Surrogate-model predictions

monoclinic HfO2, Ti_Hf substitutional defect immediately neighbouring one Fe atom in place of a host Hf atom
functional: ML-estimated HSE06
remark: shallow levels aren't counted
0/-1 charge-state transition energy above the VBM: 1.14 eV